Rough figures, taken from calculations and perturbed at random

approximate r2SCAN gives interstitially diffusing Zn, q = 0 in C (Fd-3m) (diamond-cubic) (remark: At the lowest form the closed shell isn't the lowest electronic state; In r2SCAN, at the lowest form, the triplet lies only -0.04 eV from the closed shell before it relaxes, and no path was calculated in it) a kinetic barrier to long-range diffusion (along [1 0 -1]) of 2.21 eV.
approximate HSE06 predicts that interstitial Zr with charge +4 in GeO2 (P42/mnm) (rutile) (remark: In r2SCAN a form with the displaced host atom further from the guest, or the host further rearranged, lies up to 0.6 eV below the lowest compact form) has a migration barrier (in all three dimensions) of 1.78 eV.
approximate r2SCAN gives Ni in interstitial configuration [0] in BN (P63/mmc) (hexagonal) a migration energy (within the (0 0 1) plane) of 0.02 eV.
approximate r2SCAN gives S migration by the vacancy mechanism in Ga2O3 (C2/m) (β-phase, on O's site, paired with a vacancy of O, charge +2) a hopping barrier for long-range diffusion (along [0 1 0]) of 1.94 eV.